Approximate values: calculated results with some random noise added.

In approximate r2SCAN+rVV10 with HSE06 band edges, the electron barrier from the lower sheet into the upper associated with 1L-PbO/1L-YOBr is 0.35 eV.
This section concerns 1L-SnSe$_2$/1L-GeI$_2$, whose electron barrier from the lower sheet into the upper in approximate r2SCAN+rVV10 with HSE06 band edges is about -1.30 eV.
The approximate r2SCAN+rVV10 with HSE06 band edges number for the electron barrier from the lower sheet into the upper of 1L-MgPSe$_3$/1L-MoSi$_2$N$_4$ is 0.3 eV.
For 1L-GeI$_2$/1L-SnS, the approximate r2SCAN+rVV10 with HSE06 band edges electron barrier from the lower sheet into the upper is -0.60 eV.
Result for 1L-PtSTe/1L-PtTe$_2$, approximate r2SCAN+rVV10 with HSE06 band edges level, electron barrier from the lower sheet into the upper: about 0.2 eV.
